Neural-network predictions for possibly hypothetical materials.

Calculations on P63/mmc Sm(0001) on P63cm YInO3(11-20) with ML-r²SCAN+rVV10 with HSE06 band edges (remark: this method failed a lab check; 4f levels left out) yield an electron barrier of -0.03 eV.
With ML-r²SCAN with HSE06's shift, we obtain for In24Si22Te54 glass (at.%) (remark: a learned potential made the glass; this method failed a lab check) an estimated Tauc gap of 0.89 eV.
With ML-r²SCAN+rVV10, we obtain for the (101) surface of AgZn2AlSe4 (I-42m) an ionization energy of 5.87 eV.
With ML-r²SCAN, we obtain for the ScNi/Si(111) interface, with H segregated at the interface an interface energy of -0.64 J/m².
Calculations on (SiO2)0.684(Sc2O3)0.316 glass with an ML model of a learned potential yield a density of 2.92 g/cm³.
With ML-r²SCAN+rVV10, we obtain for GaCa2C2(0001) (P-3m1) a work function of 3.11 eV.
With ML-HSE, we obtain for Mg2CdBr6 (C2/m) an estimated band gap of 4.50 eV.
Calculations on a crystalline ReTi/Al2O3 gate stack, with 2 O/nm² at the interface with ML-r²SCAN (remark: a learned potential made the glass; this method failed a lab check) yield an effective work function of 4.11 eV.
With ML-r²SCAN+rVV10, we obtain for C18H28CoF6O6 (P-1) a hole mass of 36 m_e.
Calculations on Cr3TeO8 (P63mc) with ML-r²SCAN yield a static dielectric constant of 15.3.
Calculations on F-43m ErNiSb(110) grown on P21 HfZrO4(001) [ferroelectric hafnia (100)] with ML-r²SCAN+rVV10 (remark: this method failed a lab check) yield a work of separation of 1.57 J/m².
Calculations on Im-3m K(110) grown on P3121 Te(10-10) with ML-r²SCAN+rVV10 (remark: this method failed a lab check) yield a work of separation of 1.07 J/m².
Calculations on P42/mnm Bi2MgO6(110) deposited on F-43m AlSb(110) with ML-r²SCAN+rVV10 with HSE06 band edges yield a valence offset (film less substrate) of -1.67 eV.
With ML-r²SCAN, we obtain for an AlSi/SiO2 gate stack (remark: a learned potential made the glass) a unrelaxed work of separation of 1.12 J/m².
With ML-r²SCAN+rVV10, we obtain for Zr0.47Si0.38Al0.15O1.6N0.22 glass (remark: a learned potential made the glass) a Young's modulus of 116 GPa.
With ML-r²SCAN+rVV10 with HSE06 band edges, we obtain for a vacancy on the sulfur sublattice in ordered W0.25Mo0.75S2 (P-6m2) (remark: further charges may be stable) a transition level above valence band (0/-1) of 0.85 eV.